Surrogate-model predictions

Ta5B6(010)/CoAl(110) by ML-r2SCAN+rVV10 -> work of separation 5.08 J/m²
Mo3Si(100)/Cu6Sn5(001) by ML-r2SCAN+rVV10 -> work of separation 3.19 J/m²
trigonal Si3N4(10-10)/GdScO3(100) by ML-r2SCAN+rVV10 -> work of separation 3.26 J/m²
R-3m PtTe(0001) on Pnma SnS(100) by ML-r2SCAN+rVV10 (remark: this method failed a lab check: work of separation) -> work of separation 0.42 J/m²
AgInTe2(001)/CaBr2(010) by ML-r2SCAN+rVV10 -> work of separation 0.38 J/m²
Mo2B(001)/InGaP2(001) [zincblende (100)] by ML-r2SCAN+rVV10 (remark: this method failed a lab check: work of separation) -> work of separation 3.6 J/m²
SrHg(110)/Rb2S(111) by ML-r2SCAN+rVV10 (remark: this method failed a lab check: work of separation) -> work of separation 0.34 J/m²
P63/mmc Lu(10-11) on P42/nmc ZrO2(101) by ML-r2SCAN+rVV10 (remark: this method failed a lab check: work of separation) -> work of separation 2.45 J/m²
Fm-3m ThSe(100) on P42/mnm ZnF2(101) by ML-r2SCAN+rVV10 (remark: this method failed a lab check: work of separation) -> work of separation 1.18 J/m²
AlB2-type YSi2(10-11)/WTe2(001) by ML-r2SCAN+rVV10 -> work of separation 0.45 J/m²
Sr(001) on N-ended Ta2N(0001) (ε-Fe2N structure) by ML-r2SCAN+rVV10 (remark: this method has passed no lab check, and failed one on pairs that react) -> work of separation 1.84 J/m²
Nb(110)/RbLuSe2(10-14) by ML-r2SCAN+rVV10 (remark: this method failed a lab check: work of separation) -> work of separation 1.05 J/m²
Ag(110)/CuInSe2(110) by ML-r2SCAN+rVV10 (remark: this method failed a lab check: work of separation) -> work of separation 1.09 J/m²
TaN(10-10) (P-6m2)/Pt3Si(110) by ML-r2SCAN+rVV10 -> work of separation 2.07 J/m²
NbRh3(100)/NiB(111) by ML-r2SCAN+rVV10 -> work of separation 4.69 J/m²
P63/mmc Hf(10-11) on P63/mmc WB2(0001) by ML-r2SCAN+rVV10 -> work of separation 5.88 J/m²
IrGe4(10-11)/CuAlS2(110) by ML-r2SCAN+rVV10 (remark: this method failed a lab check: work of separation) -> work of separation 0.7 J/m²
AuZn(110)/La2BiO2(101) by ML-r2SCAN+rVV10 -> work of separation 1.29 J/m²
Pd2B(101)/AlGaN2(100) [wurtzite (11-20)] by ML-r2SCAN+rVV10 (remark: this method failed a lab check: work of separation) -> work of separation 2.14 J/m²
IrO2(100)–NiAl(110) interface by ML-r2SCAN+rVV10 (remark: this method has passed no lab check, and failed one on pairs that react) -> work of separation 3.32 J/m²
Pm-3m Sr3SnO(100) on P21/m Pt6Si5(001) by ML-r2SCAN+rVV10 -> work of separation 2.06 J/m²
CuAl(11-2)/SrS(100) by ML-r2SCAN+rVV10 (remark: this method failed a lab check: work of separation) -> work of separation 0.9 J/m²
CuAl(11-2)/ZnTe(110) by ML-r2SCAN+rVV10 (remark: this method failed a lab check: work of separation) -> work of separation 1.02 J/m²
NbAu2(11-20)/tetragonal YSi2(001) by ML-r2SCAN+rVV10 -> work of separation 3.54 J/m²
ReO3(110)–Re(0001) interface by ML-r2SCAN+rVV10 (remark: this method has passed no lab check, and failed one on pairs that react) -> work of separation 1.56 J/m²
Zr2Si(101)/BaCu4S3(010) by ML-r2SCAN+rVV10 (remark: this method failed a lab check: work of separation) -> work of separation 1.81 J/m²
MoB2(10−14)–Nb(110) interface by ML-r2SCAN+rVV10 (remark: this method has passed no lab check, and failed one on pairs that react) -> work of separation 5.09 J/m²
P63/mmc Cr2AlC(0001) on P63/mmc WSe2(0001) by ML-r2SCAN+rVV10 (remark: this method failed a lab check: work of separation) -> work of separation 1.54 J/m²
Ta3Al2C(100)/Lu2Ti2O7(100) by ML-r2SCAN+rVV10 (remark: this method failed a lab check: work of separation) -> work of separation 2.09 J/m²
FePt(001)/WO3(001) by ML-r2SCAN+rVV10 (remark: this method failed a lab check: work of separation) -> work of separation 1.46 J/m²
Im-3m Cr(111) on R-3 BiI3(01-12) by ML-r2SCAN+rVV10 (remark: this method failed a lab check: work of separation) -> work of separation 1.79 J/m²
Pd(111)/PdSi(011) by ML-r2SCAN+rVV10 -> work of separation 3.75 J/m²